Machine-learning estimates, not calculations

crystal	space group	case	theory	remark	ε(+/2+) − Ev [eV]
monoclinic HfO2	P21/c	interstitial Co next to interstitial Li	ML-estimated DFT-HSE06	shallow levels aren't counted	3.88